Formula	Symmetry	Method	Remark	Result
amorphous Si40As2Te26S32 (at.%)	-	ML-r²SCAN+rVV10	a learned potential made the glass	E 20 GPa
Si2B11P	Cm	ML-r²SCAN+rVV10	-	isotope-pure κ_ph at T = 300 K, averaged over directions (BTE, r2SCAN) 120 W/mK